Compound  Symmetry  Case  Functional  Remark  Result
Zn0.1875Mg0.8125S0.0625Se0.9375/In0.0625Al0.9375As0.5625Sb0.4375 on AlSb(001)  -  -  ML-HSE06 + spin-orbit coupling  this method failed a lab check  VBO (Zn0.1875Mg0.8125S0.0625Se0.9375 − In0.0625Al0.9375As0.5625Sb0.4375) -1.63 eV
(001) BaScF5 surface  P212121  from the bulk band edges  ML-r²SCAN+U  -  ionization potential 7.97 eV
(100) Fe2CoIr surface  Fm-3m  -  ML-r2SCAN meta-GGA  -  E_surf 2.66 J/m^2
Fe2S3  Pbcn  -  ML-HSE06 hybrid DFT  -  electronic dielectric constant 14.8
Bi2MgO4  C2/m  -  ML-r2SCAN meta-GGA  -  r2SCAN high-frequency relative permittivity 4.99
BaYIn3  Pnma  -  ML-r2SCAN meta-GGA  -  estimated band gap 0.00 eV
amorphous 65Ga2O3·18In2O3·17B2O3  -  -  ML-r²SCAN+rVV10  a learned potential made the glass  density ρ 5.13 g cm⁻³
Bi2CdTe4  R-3m  -  ML-r²SCAN and r²SCAN+rVV10  -  electronic dielectric constant 19.9
PtSiS  Pmn21  -  ML-r²SCAN+rVV10  -  estimated band gap 0.86 eV
B12H9ClN2Se  P-1  -  ML-r²SCAN+rVV10  -  average electron effective mass 4.4 m0
amorphous 67SiO2·31ZrO2·2CaO  -  -  ML-r2SCAN meta-GGA  a learned potential made the glass  static relative permittivity εr 7.26
Mg3Zr8  C2/m  -  ML-r2SCAN meta-GGA  -  enthalpy of formation 0.05 eV/atom
In0.6875Ga0.3125As/In0.5Al0.5As interface, strained to InP (001)  -  -  ML-HSE06 + spin-orbit coupling  this method failed a lab check  CBO (In0.5Al0.5As − In0.6875Ga0.3125As) 0.63 eV
(24-1) UB2O6 surface  C2/c  -  ML-RPBE  -  ΔE_H (RPBE) -0.14 eV
P63/mcm Mn5Ge3(10-10) on Fm-3m Au(110)  -  -  ML-r²SCAN+rVV10  this method failed a lab check  work of separation W_sep 2.60 J/m^2
cubic Pd13Te3 (100) deposited on HfO2 (110) [Pca21]  -  -  ML-r²SCAN+rVV10 with HSE06 band edges  this method failed a lab check  Schottky barrier height for electrons 2.90 eV
a-Al2O3/Re3Ir interface  -  -  ML-r2SCAN meta-GGA  a learned potential made the glass; this method failed a lab check  EWF 4.50 eV
Nb4VNi4P4  I4/m  -  ML-r2SCAN meta-GGA  -  bulk modulus K 229 GPa
(11-20) MoRhP2 surface  P63/mmc  -  ML-r2SCAN meta-GGA  -  CH3 adsorption energy (r2SCAN) 0.13 eV
MnSr2Pd2Zn2  C2/m  -  ML-r2SCAN meta-GGA  -  estimated band gap 0.00 eV
Y2Pb2S5  P-3m1  (0001) surface  ML-r²SCAN+rVV10  -  ionization potential 6.73 eV
Sr2Mg13Zn4  C2/m  -  ML-r²SCAN+rVV10  without LO-TO splitting  highest optical phonon frequency at Γ 291 cm⁻¹
Al0.5625Ga0.4375As0.3125Sb0.6875/In0.25Ga0.75Sb interface, strained to InAs (001)  -  -  ML-HSE06 + spin-orbit coupling  this method failed a lab check  CBO (In0.25Ga0.75Sb − Al0.5625Ga0.4375As0.3125Sb0.6875) -0.33 eV
GaAl26P27  F-43m  (110) surface  ML-r2SCAN meta-GGA  -  E_surf 1.03 J/m^2